Estimates for ideal, clean interfaces

Within ML-estimated r2SCAN+rVV10, Pm-3m Ti3InN(100) on P63/mcm Y5Si3(10-10) is found to have a work of separation (WoS) of 2.81 J m⁻².

Within ML-estimated r2SCAN+rVV10, P63/mmc PdTe(10-10) on P6422 TaSi2(0001) is found to have a work of separation (WoS) of 2.21 J m⁻².

Ra(100) [Im3̄m] on a HfGe₂(010) [Cmcm] substrate was studied in ML-estimated r2SCAN+rVV10, where its work of separation (WoS) equals 1.62 J m⁻².

Within ML-estimated r2SCAN+rVV10, Co(110) [Fm3̄m] on an YCu₅(0001) [P6/mmm] substrate is found to have a work of separation (WoS) of 3.69 J m⁻².

Within ML-estimated r2SCAN+rVV10, P63/mmc WS2(0001) on Pnnm CaCl2(010) is found to have a work of separation (WoS) of 0.15 J m⁻².

Within ML-estimated r2SCAN+rVV10, R3m MoS2(0001) on Cmcm CaPtO3(010) is found to have a work of separation (WoS) of 0.82 J m⁻².

TbTe(100) [Fm3̄m] on a CaBr₂(010) [Pnnm] substrate was studied in ML-estimated r2SCAN+rVV10 (remark: this method failed a lab check: work of separation), where its work of separation (WoS) equals 0.43 J m⁻².

Within ML-estimated r2SCAN+rVV10, Pm-3m LaPb3(100) on Fm-3m Ir(111) is found to have a work of separation (WoS) of 3.23 J m⁻².

Within ML-estimated r2SCAN+rVV10, Fd-3m SrPd2(100) on P-3m1 SiTe2(01-11) is found to have a work of separation (WoS) of 1.92 J m⁻².

TiSe(101̄0) [P6₃/mmc] on a TaNi₃(010) [Pmmn] substrate was studied in ML-estimated r2SCAN+rVV10, where its work of separation (WoS) equals 3.11 J m⁻².

TiW(100) [Fd3̄m] [bcc (100)] on a Mo₅Ge₃(110) [I4/mcm] substrate was studied in ML-estimated r2SCAN+rVV10, where its work of separation (WoS) equals 4.21 J m⁻².

Within ML-estimated r2SCAN+rVV10, AuZn(111) [Pm3̄m] on a MoN(101̄1) [P6₃mc] substrate is found to have a work of separation (WoS) of 2.35 J m⁻².